Calculated results with some random noise added

approximate HSE06 run on CdTe, As on interstitial sites in the +1 charge state, zinc-blende finished: energy barrier for diffusion (excluding formation) (in all three dimensions) = 0.86 eV
approximate HSE06 run on C [Fd-3m], B migration by the vacancy mechanism, diamond-cubic, on C's site, paired with a vacancy of C, charge -2, unpaired electrons: 1 finished: migration enthalpy (in all three dimensions) = 3.67 eV
approximate r2SCAN run on Si [Fd-3m], Zn interstitial with charge 0, diamond-cubic finished: kinetic barrier to long-range diffusion (in all three dimensions) = 1.08 eV
approximate HSE06 run on YF3 [Pnma], interstitial Hf atom with charge +2, orthorhombic (remark: At the highest saddle the closed shell isn't the lowest electronic state) finished: migration barrier (along [0 1 0]) = 1.49 eV
approximate r2SCAN run on bixbyite Sc2O3, N_O with a neighbouring V_O in charge state -1 finished: diffusion barrier (in all three dimensions) = 2.4 eV
approximate r2SCAN run on Ni [Fm-3m], In substituting Ni and migrating via a Ni vacancy, fcc finished: long-range migration barrier (in all three dimensions) = 1.29 eV
approximate HSE06 run on GaAs, diffusing Br interstitials carrying total charge -1, zinc-blende finished: migration barrier (in all three dimensions) = 0.83 eV
approximate HSE06 run on GeO2, +2 state of Sn interstitial, rutile (remark: r2SCAN's barrier changed by -0.31 eV from the smaller supercell to the larger, so it may not be converged in the cell's size; In r2SCAN, at the highest saddle, a mostly filled level lies 0.25 eV above the host's conduction edge, so with that method's gap the defect may not hold this charge there) finished: diffusion barrier (within the (0 0 1) plane) = 3.4 eV
approximate HSE06 run on MgO [Fm-3m], Fe migration by the interstitial mechanism, rock-salt, charge +2, unpaired electrons: 4 finished: long-range migration barrier (in all three dimensions) = 0.21 eV
approximate r2SCAN run on Hf0.5Zr0.5O2 in hafnia's polar orthorhombic form, with Hf and Zr in alternate (001) planes, interstitial Ag carrying total charge +2, unpaired electrons: 1 finished: migration enthalpy (along [1 0 0]) = 1.61 eV
approximate r2SCAN run on La2O3 [P-3m1], interstitial Sn diffusion, hexagonal, charge 0 finished: diffusion barrier (within the (0 0 1) plane) = 0.51 eV
approximate r2SCAN run on zinc-blende BAs, Mg on B moving with a neighbouring V_B in charge state -4 (remark: The guest and the vacancy have formal charges of one sign, so they may repel, and be kept together only by the definition; The r2SCAN search in 216 sites also met a path whose top is at only about 3.3 eV; The program warned of excitonic_instability at the lowest form or on the highest hop, so an electronic state may not be the lowest; At the highest saddle the closed shell isn't the lowest electronic state; In r2SCAN a state with 2 unpaired electrons is lower at the lowest form or the saddle, and no path was calculated in it) finished: kinetic barrier to long-range diffusion (in all three dimensions) = 3.84 eV
approximate r2SCAN run on GaP, Ti(Ga) diffusing via V(Ga) [-2], zinc-blende finished: migration barrier (in all three dimensions) = 2.26 eV
approximate r2SCAN run on bcc W, Al_W–V_W complex finished: migration barrier (in all three dimensions) = 2.22 eV
approximate r2SCAN run on SnO2 [P42/mnm], interstitial bromine diffusion, rutile, charge +1 finished: migration barrier (along [0 0 1]) = 0.14 eV
approximate HSE06 run on GaN [P63mc], Sn migration by the interstitial mechanism, wurtzite, charge +2 finished: kinetic barrier to long-range diffusion (within the (0 0 1) plane) = 1.36 eV
approximate r2SCAN run on LaAlO3 [R-3c], Mn interstitial with charge +2, rhombohedral, unpaired electrons: 3 finished: hopping barrier for long-range diffusion (in all three dimensions) = 2.43 eV
approximate r2SCAN run on ZnO [P63mc], migration of interstitial B, wurtzite, charge +3 finished: migration barrier (within the (0 0 1) plane) = 1 eV
approximate r2SCAN run on bixbyite In2O3, S_O–V_O pair in the +2 charge state finished: diffusion barrier (in all three dimensions) = 2.56 eV
approximate r2SCAN run on AlN [P63mc], -1 state of Sb on interstitial sites, wurtzite (remark: r2SCAN's barrier changed by +0.52 eV from the smaller supercell to the larger, so it may not be converged in the cell's size) finished: rate-limiting migration barrier (within the (0 0 1) plane) = 2.37 eV
approximate HSE06 run on HfO2, Al(i) in charge state +3, monoclinic finished: migration enthalpy (within the (1 0 0) plane) = 2.14 eV
approximate r2SCAN run on θ-Al2O3, 0 state of interstitially diffusing Cr, unpaired electrons: 4 finished: activation energy for migration (along [0 1 0]) = 0.11 eV
approximate r2SCAN run on AlAs [F-43m], Sn_Al–V_Al pair with charge -2, zinc-blende finished: activation energy for migration (in all three dimensions) = 2 eV
approximate r2SCAN run on β-Ga2O3, substitutional Ge on the Ga sublattice diffusing with a Ga vacancy, q = -2 finished: hopping barrier for long-range diffusion (along [0 1 0]) = 2.44 eV